Within ML-r2SCAN, the (11-26) surface of Mg3Al2Se6 (space group R-3m) is found to have an ionization potential (IP) of 5.42 eV.
Within ML-r2SCAN, Hg<sub>8</sub>TeS<sub>7</sub>O<sub>28</sub> (space group Cmcm) (remark: without LO-TO splitting) is found to have a maximum zone-center phonon frequency (no LO-TO splitting) of 1215 cm⁻¹.
Within ML-r2SCAN+rVV10, amorphous Hf59Ge41 oxynitride with 12% N (remark: a learned potential made the glass) is found to have a formation energy per atom of -2.69 eV atom⁻¹.
HfTi<sub>4</sub>Te<sub>8</sub> (space group C2) was studied in ML-r2SCAN, where its formation enthalpy equals -0.87 eV atom⁻¹.
Within ML-HSE06, amorphous 83.6SiO<sub>2</sub>-5.8Al<sub>2</sub>O<sub>3</sub>-10.6TiO<sub>2</sub> (mol%) (remark: a learned potential made the glass) is found to have a predicted energy gap including band tails of 4.83 eV.
amorphous Al81Ba19 oxide was studied in ML-r2SCAN with HSE06's shift (remark: a learned potential made the glass; this method failed a lab check), where its predicted Tauc gap equals 5.60 eV.
LaAlBr<sub>6</sub> (space group C2/c) was studied in ML-HSE06, where its predicted VBM–CBM gap equals 4.73 eV.
Within ML-RPBE, the (110) surface of Nb5As4 (space group I4/m) is found to have a H adsorption energy (RPBE) of 0.16 eV.
Within ML-r2SCAN, La<sub>8</sub>Ir<sub>5</sub>Cu<sub>3</sub> (space group Pmm2) is found to have a predicted VBM–CBM gap of 0.00 eV.
Y(NH<sub>3</sub>)Cl<sub>3</sub> (space group P2<sub>1</sub>) was studied in ML-HSE06, where its predicted VBM–CBM gap equals 6.18 eV.
Ti<sub>8</sub>Zn<sub>14</sub>CoCu<sub>2</sub>Ag<sub>7</sub>Ir<sub>32</sub> (space group P4/mmm) was studied in ML-r2SCAN, where its formation enthalpy equals -0.38 eV atom⁻¹.
Within ML-r2SCAN+rVV10 with HSE06 band edges, tetragonal TaAs(001) deposited on cubic CdSe(110) (remark: this method failed a lab check) is found to have an n-type barrier height of -0.24 eV.